Q: What does ML-r2SCAN shifted to the HSE06 gap with spin–orbit coupling give for Cs2PbCd2Te4 in C2/m?
A: The predicted absorption onset relative to the band gap is 0.28 eV.

Q: What does ML-r2SCAN give for Ba$_2$Zn$_4$Sn$_3$Sb in P$\bar{4}$m2?
A: The reflectance at 633 nm is 52 %.

Q: What does ML-r2SCAN with HSE06 band edges give for a HfGa$_3$ contact to GaN (10$\bar{1}$0) (remark: this method failed a lab check)?
A: The p-SBH is 2.6 eV.

Task: estimate the ML-r2SCAN+rVV10 result for CsZrHf$_2$ in R$\bar{3}$m.
Answer: Im ε$_{inter}$ at ħω = 0.75 eV 27